Machine-learning estimates, not calculations

BaNb<sub>7</sub>O<sub>9</sub>(001) on a Cu<sub>3</sub>TaTe<sub>4</sub>(100) substrate | surrogate r2SCAN+rVV10 (remark: this method failed a lab check: work of separation) | work of separation per unit area: 1.02 J m-2
ZrGe(010) on a Ta<sub>3</sub>Al<sub>2</sub>C(100) substrate | surrogate r2SCAN+rVV10 | work of separation per unit area: 3.18 J m-2
Fm-3m AcH2(110) on Fm-3m YSe(100) | surrogate r2SCAN+rVV10 | work of separation per unit area: 1.18 J m-2
TmIn<sub>3</sub>(111) on an In(101) substrate | surrogate r2SCAN+rVV10 | work of separation per unit area: 1.4 J m-2
IrGe<sub>4</sub>(0001) on a Cu<sub>2</sub>O(111) substrate | surrogate r2SCAN+rVV10 (remark: this method failed a lab check: work of separation) | work of separation per unit area: 1.78 J m-2
Fd-3m Bi2Ru2O7(110) on P4/nmm LiOH(001) | surrogate r2SCAN+rVV10 (remark: this method failed a lab check: work of separation) | work of separation per unit area: 0.57 J m-2
MnIr(110) on a GaF<sub>3</sub>(10-14) substrate | surrogate r2SCAN+rVV10 (remark: this method failed a lab check: work of separation) | work of separation per unit area: 1.49 J m-2
Os(0001) on HfGeO4(112) (scheelite structure) | surrogate r2SCAN+rVV10 (remark: this method failed a lab check: a work of adhesion's change between two substrates) | interface separation energy: 1.99 J m-2